Pnma PtSi(011) covered by P2₁3 ZrOS(110)
functional: ML-r2SCAN+rVV10
remark: this method failed a lab check
work of separation (WoS): 1.43 J/m²

P6₃/mmc MoSe₂(0001) covered by Fd-3m MgAl₂O₄(110)
functional: ML-r2SCAN+rVV10
remark: this method failed a lab check
work of separation (WoS): 0.35 J/m²

Fd-3m Si(100) covered by Pm-3m RuAl(100), lattice match 2
functional: ML-r2SCAN+rVV10
remark: this method failed a lab check
work of separation (WoS): 5.73 J/m²

Fm-3m SrF₂(111) covered by P3₁21 Se(10-10)
functional: ML-r2SCAN+rVV10
remark: this method failed a lab check
work of separation (WoS): 0.24 J/m²

Fddd Ag₂SeO₄(011) covered by Fm-3m NaBr(110)
functional: ML-r2SCAN+rVV10
remark: this method failed a lab check
work of separation (WoS): 0.66 J/m²

P2/c ScNbO₄(110) covered by Pm-3m HoTl(111)
functional: ML-r2SCAN+rVV10
remark: this method failed a lab check
work of separation (WoS): 2.10 J/m²

Cmc2₁ Sr₂Nb₂O₇(010) covered by Pm-3m CsPbCl₃(100)
functional: ML-r2SCAN+rVV10
remark: this method failed a lab check
work of separation (WoS): 0.53 J/m²

R-3m Bi(01-12) on I-42m Zr3GeO8(101), fit 2
functional: ML-r2SCAN+rVV10
remark: this method failed a lab check
work of separation (WoS): 0.60 J/m²

R-3c AlF3(11-20) on Fm-3m NiO(100)
functional: ML-r2SCAN+rVV10
remark: this method failed a lab check
work of separation (WoS): 0.76 J/m²

R-3c GaF₃(01-12) covered by F-43m ZnTe(110)
functional: ML-r2SCAN+rVV10
remark: this method failed a lab check
work of separation (WoS): 0.42 J/m²

I4₁/a SrWO₄(001) covered by I-42m Cu₂HgSiTe₄(110)
functional: ML-r2SCAN+rVV10
remark: this method failed a lab check
work of separation (WoS): 0.35 J/m²

Fm-3m MgO(100) covered by R-3m RbSmSe₂(10-11)
functional: ML-r2SCAN+rVV10
remark: this method failed a lab check
work of separation (WoS): 0.26 J/m²

Fm-3m HfO₂(111) covered by Pnma SrCaSi(001)
functional: ML-r2SCAN+rVV10
remark: this method failed a lab check
work of separation (WoS): 0.83 J/m²

Cmc2₁ MoP₂(010) covered by P6₃mc AlN(11-20)
functional: ML-r2SCAN+rVV10
remark: this method failed a lab check
work of separation (WoS): 1.37 J/m²

Cmc2₁ SrBi₂Ta₂O₉(100) covered by C2/m NbAs₂(001)
functional: ML-r2SCAN+rVV10
remark: this method failed a lab check
work of separation (WoS): 2.47 J/m²

P-3m1 BaMg₂As₂(0001) covered by Im-3m Na(100)
functional: ML-r2SCAN+rVV10
remark: this method failed a lab check
work of separation (WoS): 0.57 J/m²

R-3m Sb2Te3(0001) on P-3m1 La2O2S(0001)
functional: ML-r2SCAN+rVV10
remark: this method failed a lab check
work of separation (WoS): 0.33 J/m²

Pnma MoO₃(100) covered by R-3c LaAlO₃(10-14)
functional: ML-r2SCAN+rVV10
remark: this method failed a lab check
work of separation (WoS): 0.47 J/m²

P6₃mc AlN(10-10) covered by Pmc2₁ AlInN₂(100) [wurtzite (11-20)]
functional: ML-r2SCAN+rVV10
remark: this method failed a lab check
work of separation (WoS): 3.08 J/m²

P4/nmm LaOF(001) on P3221 SiO2(10-11), fit 2
functional: ML-r2SCAN+rVV10
remark: this method failed a lab check
work of separation (WoS): 2.50 J/m²

R-3m Sb₂Te₃(0001) covered by Pnma LaBO₃(101)
functional: ML-r2SCAN+rVV10
remark: this method failed a lab check
work of separation (WoS): 0.34 J/m²

I41/amd Sn(101) on P42/ncm AuBr(001)
functional: ML-r2SCAN+rVV10
remark: this method failed a lab check
work of separation (WoS): 0.27 J/m²

P2₁/c LaTaO₄(100) covered by P4/mmm NbRu(110)
functional: ML-r2SCAN+rVV10
remark: this method failed a lab check
work of separation (WoS): 1.81 J/m²

I-42d SiO₂(001) covered by P4/nmm ZrS(001)
functional: ML-r2SCAN+rVV10
remark: this method failed a lab check
work of separation (WoS): 1.44 J/m²